These calculated values have been blurred a little, so none is exact

{"compound": "SiC (silicon carbide)", "space_group": "No. 186", "system": "vacancy-assisted diffusion of substitutional oxygen on silicon sites, 4H, net charge 0, unpaired electrons: 2", "method": "approximate DFT (r2SCAN)", "remark": "In r2SCAN the search met a form with two or more host atoms on other elements' sites, 5.6 eV under the path's top; The r2SCAN search in 96 sites also met a path whose top is at only about 6.6 eV; If the spin changes on the way, to 0 unpaired electrons, the barrier in r2SCAN could be as low as 5.44 eV; If the spin changes on the way, to 0 unpaired electrons, the barrier in HSE06 could be as low as 5.82 eV, or lower if opposite spins part; In r2SCAN, in the smaller cell, this record's own spin lies at only 6.23 eV at the highest saddle of the path with 0 unpaired electrons", "migration barrier (within the (0 0 1) plane) [eV]": 7.58}